Machine-learning estimates, not calculations

At the ML-predicted r2SCAN level, C hopping between interstitial positions in GaAs (doubly negative) shows a migration barrier of 1.03 eV.

According to surrogate HSE06, vacancy-assisted diffusion of substitutional Mn on C sites in 3C-SiC (space group F-43m, no. 216) (doubly positive) has a migration barrier of 5.93 eV.

At the surrogate HSE06 level, vacancy-assisted diffusion of substitutional Zr on Zn sites in zinc blende ZnS (space group F-43m, no. 216) (net charge 0) shows a migration barrier of 1.62 eV.

According to ML-predicted r2SCAN, As hopping between interstitial positions in zircon-type ZrSiO4 (space group I41/amd, no. 141) (net charge 0) has a migration barrier of 0.6 eV.

At the estimated HSE06 level, Ti hopping between interstitial positions in GaSb (singly positive) shows a migration barrier of 1.37 eV.

According to ML-estimated r2SCAN, S migration by the interstitial mechanism in HfSiO4 (space group I41/amd) (zircon-type, charge 0) has a migration barrier of 0.42 eV.

At the ML-predicted HSE06 level, Pd migration by the interstitial mechanism in AlAs (space group F-43m) (zinc-blende, charge 0) shows a migration barrier of 0.41 eV.

According to surrogate r2SCAN, Se migration by the vacancy mechanism in C (space group Fd-3m) (diamond-cubic, on C's site, paired with a vacancy of C, charge -2) has a migration barrier of 8.85 eV.